Learned estimates of DFT results for real and hypothetical materials.

Sn$_{3}$SbAs$_{2}$ (P$\bar{3}$m1, trigonal)
functional: ML-r²SCAN+rVV10
bulk modulus: 69 GPa

Na$_{3}$Mn$_{2}$GeN$_{3}$ (Cmcm, orthorhombic)
functional: ML-DFT-r2SCAN
bulk modulus: 60 GPa